ML estimates.

With ML-r2SCAN meta-GGA, we obtain for Rb₂NbSe₃ (P1̄, No. 2) a high-frequency dielectric constant ε∞ (r2SCAN) of 4.26.
With ML-r2SCAN meta-GGA, we obtain for InGaO3 (P6322) a high-frequency relative permittivity of 4.20.